Machine-learning estimates, not calculations

Formula	System	Theory	Binding energy of the complex for n-type limit, EF = Ec (energy released on pairing) [eV]
m-ZrO₂	zinc-on-zirconium substitution next to a manganese-on-zirconium substitution (Zn_Zr–Mn_Zr)	ML-estimated HSE06	-0.61